Estimates for ideal, clean interfaces

- LiCl(100) [Fm-3m]/InSe(0001) [P6₃/mmc]: surrogate r2SCAN+rVV10 work of separation 0.2 J/m²
- Fd-3m HfMo2(110) on Pnnm NiSb2(110): surrogate r2SCAN+rVV10 work of separation 3.8 J/m²
- P6/mmm YGa2(11-20) on Im-3m Na(110): surrogate r2SCAN+rVV10 work of separation 1.2 J/m²
- P6/mmm YB2(10-10) on Fm-3m BaSe(100): surrogate r2SCAN+rVV10 (remark: this method failed a lab check: work of separation) work of separation 1.1 J/m²
- P₂O₅(100) [Pnma]/HfGeTe₄(010) [Cmc2₁]: surrogate r2SCAN+rVV10 work of separation 0.1 J/m²
- HfB₂(11-20) [P6/mmm]/Fe(100) [Im-3m]: surrogate r2SCAN+rVV10 work of separation 4.5 J/m²
- CuSe₂(010) [Pnnm]/CuAu₃(111) [Pm-3m]: surrogate r2SCAN+rVV10 work of separation 1.1 J/m²
- NiAl(110)/C-terminated Ti₃AlC(111) (antiperovskite type): surrogate r2SCAN+rVV10 (remark: this method has passed no lab check, and failed one on pairs that react) work of separation 3.7 J/m²
- MoB₂(10-14) [R-3m]/Hf₂N₂S(0001) [P-3m1]: surrogate r2SCAN+rVV10 (remark: this method failed a lab check: work of separation) work of separation 2 J/m²
- Cd(0001)/AlF₃(01−12) (rhombohedral trifluoride type): surrogate r2SCAN+rVV10 (remark: this method failed a lab check: a work of adhesion's change between two substrates) work of separation 0.3 J/m²
- InGaP₂(100) [P-4m2] [zincblende (110)]/Bi₂Al₄O₉(010) [Pbam]: surrogate r2SCAN+rVV10 work of separation 0.5 J/m²
- CuAu(101)/CaSnO₃(001) (orthorhombic perovskite type): surrogate r2SCAN+rVV10 (remark: this method failed a lab check: a work of adhesion's change between two substrates) work of separation 1.2 J/m²
- RbO(001) [Immm]/K₂Te(110) [Fm-3m]: surrogate r2SCAN+rVV10 work of separation 0.2 J/m²
- Be(0001)/LaInO₃(001) (orthorhombic perovskite type): surrogate r2SCAN+rVV10 (remark: this method failed a lab check: a work of adhesion's change between two substrates) work of separation 1.7 J/m²
- HoRh(110) [Pm-3m]/SrWO₄(101) [I4₁/a]: surrogate r2SCAN+rVV10 (remark: this method failed a lab check: work of separation) work of separation 1 J/m²
- YAg(110) [Pm-3m]/ThCl₄(101) [I4₁/amd]: surrogate r2SCAN+rVV10 (remark: this method failed a lab check: work of separation) work of separation 0.8 J/m²
- Al(111) [Fm-3m]/TiAl(101) [P4/mmm]: surrogate r2SCAN+rVV10 work of separation 3.2 J/m²
- Nd₂O₃(0001) [P-3m1]/MnF₂(100) [P4₂/mnm]: surrogate r2SCAN+rVV10 work of separation 1.1 J/m²
- Ga₂O₃(01-12) [R-3c]/YNbO₄(010) [C2/c]: surrogate r2SCAN+rVV10 work of separation 1.8 J/m²
- LaSn₃(110) [Pm-3m]/TaIr₃(110) [Pm-3m]: surrogate r2SCAN+rVV10 work of separation 3.7 J/m²
- HfIr₃(110) [Pm-3m]/P(010) [Cmce]: surrogate r2SCAN+rVV10 (remark: this method failed a lab check: work of separation) work of separation 4 J/m²
- B(10-11) [R-3m]/SeO₂(100) [P4₂/mbc]: surrogate r2SCAN+rVV10 work of separation 2.9 J/m²
- PmPo(100) [Fm-3m]/Nb₂AlC(0001) [P6₃/mmc]: surrogate r2SCAN+rVV10 work of separation 2.4 J/m²
- Ta₃Al₂C(100) [P4₁32]/Ta₂Se(001) [P4/nmm]: surrogate r2SCAN+rVV10 work of separation 1.4 J/m²
- P4/mmm MnAl(001) on P212121 BeO2H2(001): surrogate r2SCAN+rVV10 (remark: this method failed a lab check: work of separation) work of separation 0.9 J/m²
- PtAl(100) [P2₁3]/ZrSiS(001) [P4/nmm]: surrogate r2SCAN+rVV10 work of separation 1.3 J/m²
- ZnTe(100) [F-43m]/LiAlSi(110) [F-43m]: surrogate r2SCAN+rVV10 work of separation 0.7 J/m²
- W(110) [Pm-3n]/V₈N(100) [P4₂/mnm]: surrogate r2SCAN+rVV10 work of separation 5.6 J/m²
- Li₃PO₄(100) [Pnma]/RuSb₂(010) [Pnnm]: surrogate r2SCAN+rVV10 work of separation 0.3 J/m²
- Pm-3n Nb3Ge(100) on Fm-3m RbI(100): surrogate r2SCAN+rVV10 (remark: this method failed a lab check: work of separation) work of separation 0.8 J/m²
- ThRh₃(110) [Pm-3m]/AlB₂(0001) [P6/mmm]: surrogate r2SCAN+rVV10 work of separation 5.2 J/m²
- Zr(0001) [P6₃/mmc]/Si(100) [Fd-3m]: surrogate r2SCAN+rVV10 (remark: this method failed a lab check: work of separation) work of separation 3.6 J/m²